# Values estimated by a neural network for possibly hypothetical materials (not first-principles results)

formula & symmetry & functional & daylight through a 10 nm film [%] \\
\hline
CaRb2Cu2 & P4/mbm & ML-DFT (r2SCAN) & 53.4 \\
Sr$_{3}$ZrCu$_{2}$Ag$_{4}$Sn$_{4}$ & P2$_{1}$/m, no. 11 & ML-DFT (r2SCAN) & 29.1 \\
Ti$_{5}$Be$_{3}$Zn$_{8}$Ag$_{4}$Au & P23, no. 195 & ML-DFT (r2SCAN) & 26.4 \\
YTi$_{2}$P$_{2}$ & I4/mmm, no. 139 & ML-DFT (r2SCAN) & 30.4 \\
V$_{4}$SiC$_{2}$P & P$\bar{6}$m2, no. 187 & ML-DFT (r2SCAN) & 24.6 \\
MgAg$_{2}$ & P6/mmm, no. 191 & ML-DFT (r2SCAN) & 45.0 \\
Y$_{2}$PdAl$_{6}$Ni$_{4}$ & R$\bar{3}$m, no. 166 & ML-DFT (r2SCAN) & 37.9 \\
BaAuBi$_{2}$ & Cmcm, no. 63 & ML-r2SCAN+rVV10 & 30.8 \\
Pd5FrS & P4/mmm & ML-DFT (r2SCAN) & 29.8 \\
CaV$_{5}$Sb$_{3}$ & Cmcm, no. 63 & ML-DFT (r2SCAN) & 26.9 \\
Sr$_{2}$CoCu & P4/mmm, no. 123 & ML-DFT (r2SCAN) & 34.7 \\
Mg$_{8}$In$_{2}$Sn & Immm, no. 71 & ML-DFT (r2SCAN) & 11.3 \\